These notes report only estimates from a machine-learned model of what the named methods would give, not calculations or measurements. Some random noise has been added.

The ML-predicted HSE06 value of the association energy (neutral pair from neutral constituents, positive means attraction) for the bismuth–fluorine complex (BiO–FO) in HZO (Pc, ordered alloy) is 2.68 eV.
The ML-predicted HSE06 data give the binding energy of the added interstitial for one gold atom in an interstitial position bound to a complex of one vacancy and two Te on adjoining lattice sites in diamond-cubic Ge (Fd-3m) (remark: all defects neutral) as 3.17 eV.
What does ML-predicted HSE06 give for the binding energy (positive means attraction) for neutral pair from neutral constituents of the Ba-Pt pair ($\mathrm{Ba_{Si}}$–$\mathrm{Pt_{Si}}$) in Si? 1.9 eV.
Property: binding energy of the complex (neutral defects, positive = bound); system: the carbon–zinc complex (C_O–Zn_i) in α-quartz germanium dioxide (P3121, trigonal); ML-predicted HSE06 value: 3.7 eV.
For the relaxed interfacial work of separation for the Pt (111)/Li2SiO3 (100) interface after the addition of 7.0e14 atoms/cm² of fluorine (remark: not checked against measurements), the ML-predicted r2SCAN value is about 0.6 J/m².
If you need the binding energy for neutral pair from neutral constituents (positive = bound) for Cd on Ce's site next to interstitial Li in ceria (CeO2) (Fm-3m), ML-predicted HSE06 gives about 3.80 eV.
Method: ML-predicted r2SCAN+rVV10; property: work of separation; structure: the interface between Ni (111) and MgGa2O4 (001) containing 13.7 atoms of fluorine per square nanometre (remark: this method failed a lab check: a work of adhesion's change between two substrates); value: 0.8 J/m².
For reference, the ML-predicted HSE06 binding energy of the complex for neutral pair from neutral constituents (> 0 is attractive) for a Pt interstitial defect neighboring a P-on-Ge substitution (Ptᵢ–P_{Ge}) in zinc-blende Si₀.₅Ge₀.₅ (F-43m, #216, an ordered alloy) is about 0.69 eV.
